Q: What does ML-r2SCAN+rVV10 give for P4/nmm ThOS (001) with a P4/nmm LaOBr (001) overlayer (remark: this method failed a lab check)?
A: The ideal work of separation is 0.58 J/m2.

Task: estimate the ML-r2SCAN+rVV10 result for P63/mmc Tm(0001) on I213 Hg3S2Cl2(100) (remark: this method failed a lab check).
Answer: ideal work of separation 3.93 J/m2

Q: What does ML-r2SCAN+rVV10 give for P4mm BaTiO3 (100) with a F-43m ZnTe (110) overlayer (remark: this method failed a lab check)?
A: The ideal work of separation is 0.38 J/m2.

Q: What does ML-r2SCAN+rVV10 give for P4/nmm AgLaOS (001) with a Pnma NiGe (001) overlayer (remark: this method failed a lab check)?
A: The ideal work of separation is 1.64 J/m2.

Q: What does ML-r2SCAN+rVV10 give for P6_3/mmc BN (0001) with a Fd-3m HfW2 (100) overlayer (remark: this method failed a lab check)?
A: The ideal work of separation is 0.88 J/m2.

Task: estimate the ML-r2SCAN+rVV10 result for I4/mcm Nb5Ge3 (211) with a Pmn2_1 Cu2MgSiS4 (110) overlayer (remark: this method failed a lab check).
Answer: ideal work of separation 1.62 J/m2

Task: estimate the ML-r2SCAN+rVV10 result for R-3m BaGeF6 (10-10) with a Fm-3m PrN (100) overlayer (remark: this method failed a lab check).
Answer: ideal work of separation 0.43 J/m2

Q: What does ML-r2SCAN+rVV10 give for I4_1/amd ZrSiO4 (100) with a Pnnm InS (010) overlayer (remark: this method failed a lab check)?
A: The ideal work of separation is 0.86 J/m2.

Q: What does ML-r2SCAN+rVV10 give for P4/nmm ZrSiS(001) on R-3m SrCN2(11-20) (remark: this method failed a lab check)?
A: The ideal work of separation is 0.47 J/m2.

Task: estimate the ML-r2SCAN+rVV10 result for P4/mmm NbIr (110) with a Fm-3m Al (110) overlayer (remark: this method failed a lab check).
Answer: ideal work of separation 4.25 J/m2

Task: estimate the ML-r2SCAN+rVV10 result for Im-3m Nb (110) with a P4_2/n Nb3Si (100) overlayer (remark: this method failed a lab check).
Answer: ideal work of separation 4.30 J/m2

Task: estimate the ML-r2SCAN+rVV10 result for P2_1/c As2S3 (010) with a P2_1/m HfSe3 (10-1) overlayer (remark: this method failed a lab check).
Answer: ideal work of separation 0.25 J/m2

Q: What does ML-r2SCAN+rVV10 give for I4/mmm Na2HgO2 (001) with a Fm-3m MnO (100) overlayer (remark: this method failed a lab check)?
A: The ideal work of separation is 0.72 J/m2.

Q: What does ML-r2SCAN+rVV10 give for P6/mmm TaB2(10-12) on C2/c Pd5B2(100) (remark: this method failed a lab check)?
A: The ideal work of separation is 4.02 J/m2.

Task: estimate the ML-r2SCAN+rVV10 result for P4/mbm V3B2 (110) with a Pnnm CuSe2 (101) overlayer, coincidence cell 4 (remark: this method failed a lab check).
Answer: ideal work of separation 3.93 J/m2

Task: estimate the ML-r2SCAN+rVV10 result for P4/nmm AgLaOS (001) with a P6_3/mcm Ti5Si3 (0001) overlayer, coincidence cell 4 (remark: this method failed a lab check).
Answer: ideal work of separation 2.84 J/m2